Estimates from a network trained on simulations.

Mg2VS4 (P21/m, #11); ML-r2SCAN+rVV10; absolute DOS spin polarization at E_F: 100.0 %
Mn2Rh3Zn (Cmmm, #65); ML-DFT-r2SCAN; Debye temperature θ_D: 416 K